Within ML-r2SCAN+rVV10 with HSE06 band edges, I4/mmm Hf3Te2(001) on Pm-3m BaSnO3(100) (remark: this method failed a lab check) is found to have an n-SBH of 0.5 eV. Within ML-r2SCAN+rVV10, RuBr6O2 (P21/c) is found to have a hole effective mass of 2.8 m0. CsCaF3 (Pm-3m) was studied in ML-DFT (r2SCAN), where its bulk modulus B equals 55 GPa. V2Ga5Ge4Mo2 (P6222) was studied in ML-DFT (r2SCAN), where its bulk modulus B equals 143 GPa. ZrSe3 (P21/m) was studied in ML-r2SCAN+rVV10 (remark: without LO-TO splitting), where its ω_max(Γ) equals 310 cm-1. K3Cr11S18 (C2/m) (T = 300 K) was studied in ML-r2SCAN+rVV10, where its lattice thermal conductivity without isotope scattering equals 5 W/(m·K). Within ML-HSE06 + SOC, the interface of Ga0.1875In0.8125As with In0.4375Ga0.5625As0.5Sb0.5, coherently strained to (001)-oriented InAs (remark: this method failed a lab check) is found to have an E_c(In0.4375Ga0.5625As0.5Sb0.5) - E_c(In0.8125Ga0.1875As) of 0.4 eV. Ir5Be4Zn (P4/mmm) was studied in ML-DFT (r2SCAN), where its shear elastic modulus equals 129 GPa. hexagonal TaB2 (10-11) on top of cubic LuNiSb (110) was studied in ML-r2SCAN+rVV10 with HSE06 band edges (remark: this method failed a lab check), where its n-SBH equals 0.2 eV. Mg4SnS6 (Cc) was studied in ML-DFT (r2SCAN), where its hole effective mass equals 2.0 m0. The (110) surface of Sr3Hf2Zr4C15N30 (Pmmm) was studied in ML-DFT (r2SCAN), where its IP equals 6.0 eV. Within ML-r2SCAN with hybrid band edges, a film of amorphous Ta0.5Nd0.5O1.71N0.19 on 4H-SiC (remark: a learned potential made the glass; this method failed a lab check; 4f levels left out) is found to have an E_c(Ta0.5Nd0.5O1.71N0.19) - E_c(4H-SiC) of 0.1 eV. SrMgOTe (P63mc) was studied in ML-DFT (r2SCAN) (remark: without LO-TO splitting), where its ω_max(Γ) equals 590 cm-1. Within ML-DFT (r2SCAN), LiTbGe (P-62m) is found to have a heat of formation of -0.8 eV atom⁻¹. Within ML-DFT (r2SCAN), the (1 0 -1) surface of Y2O2(O2) (C2/m) is found to have an IP of 5.5 eV. Within ML-DFT (r2SCAN), La3AlVS7 (P63) is found to have an ion-clamped dielectric constant (r²SCAN) of 6.5.